A fitted model's guesses for materials that may not exist:

compound	functional	VBO (film − the substrate) [eV]
R-3m Sb2Te3(0001) on P-43m Cu3TaTe4(100)	ML-r²SCAN+rVV10 with HSE06 band edges	0.1